Machine-learning estimates, not calculations

θ-Al2O3 in C2/m, Be_Al-Re_Al pair | ML-estimated HSE06 | binding energy when E_F lies at mid-gap 0.65 eV